- PrN(100) on RbNdO2(10-14): ML-r²SCAN+rVV10 with HSE06 band edges (remark: 4f levels left out) valence band discontinuity ΔE_v (positive if higher in the film) 2.4 eV
- In6Ir9MgSn8Y3 (C2/m): ML-DFT-r2SCAN estimated E_gap 0.0 eV